{"compound": "amorphous Tl48Si47Ti5 oxynitride with 26% N", "method": "ML-DFT-r2SCAN", "remark": "a learned potential made the glass", "predicted E_gap (incl. tail states) [eV]": 2.22}
{"compound": "non-crystalline Ta2O5–Y2O3–SiO2 (41.5 mol% Ta2O5, 28 mol% Y2O3, 30.5 mol% SiO2)", "method": "ML-DFT-r2SCAN", "remark": "a learned potential made the glass", "predicted E_gap (incl. tail states) [eV]": 3.93}
{"compound": "amorphous Se51Ta33Sr16 oxide", "method": "ML-DFT-HSE06", "remark": "a learned potential made the glass", "predicted E_gap (incl. tail states) [eV]": 4.40}
{"compound": "amorphous As38Ga17Te45", "method": "ML-DFT-HSE06", "remark": "a learned potential made the glass", "predicted band gap excluding tail states [eV]": 1.46}
{"compound": "amorphous Sb82Sr18 oxynitride with 18% N", "method": "ML-DFT-r2SCAN", "remark": "a learned potential made the glass", "predicted E_gap (incl. tail states) [eV]": 2.27}
{"compound": "non-crystalline Al2O3–SiO2–Y2O3 (47.3 mol% Al2O3, 45 mol% SiO2, 7.8 mol% Y2O3)", "method": "ML-DFT-HSE06", "remark": "a learned potential made the glass", "predicted E_gap (incl. tail states) [eV]": 5.53}
{"compound": "non-crystalline Sb17Te18Se60S5 (at.%)", "method": "ML-r2SCAN+D3", "remark": "a learned potential made the glass", "predicted band gap excluding tail states [eV]": 1.04}
{"compound": "amorphous Ge7As6Te61Ga26", "method": "ML-DFT-HSE06", "remark": "a learned potential made the glass", "predicted band gap excluding tail states [eV]": 1.46}
{"compound": "amorphous Al63Si31Y6 oxynitride with 30% N", "method": "ML-DFT-HSE06", "remark": "a learned potential made the glass", "predicted E_gap (incl. tail states) [eV]": 4.31}
{"compound": "non-crystalline Si0.86La0.14O1.65N0.18", "method": "ML-DFT-r2SCAN", "remark": "a learned potential made the glass", "predicted E_gap (incl. tail states) [eV]": 3.77}
{"compound": "non-crystalline Ge20Te26S54 (at.%)", "method": "ML-r2SCAN+D3", "remark": "a learned potential made the glass", "predicted band gap excluding tail states [eV]": 1.63}
{"compound": "non-crystalline Ge22As2Te35S41 (at.%)", "method": "ML-DFT-HSE06", "remark": "a learned potential made the glass", "predicted band gap excluding tail states [eV]": 1.92}
{"compound": "amorphous Si52La48 oxynitride with 31% N", "method": "ML-DFT-r2SCAN", "remark": "a learned potential made the glass", "predicted E_gap (incl. tail states) [eV]": 3.22}
{"compound": "non-crystalline Ge19Si66S15 (at.%)", "method": "ML-r2SCAN+D3", "remark": "a learned potential made the glass", "predicted band gap excluding tail states [eV]": 1.61}
{"compound": "non-crystalline SrO–SiO2–Al2O3 (43.8 mol% SrO, 43.8 mol% SiO2, 12.4 mol% Al2O3)", "method": "ML-DFT-HSE06", "remark": "a learned potential made the glass", "predicted E_gap (incl. tail states) [eV]": 5.30}
{"compound": "non-crystalline AlO0.8N0.47", "method": "ML-DFT-r2SCAN", "remark": "a learned potential made the glass", "predicted E_gap (incl. tail states) [eV]": 2.91}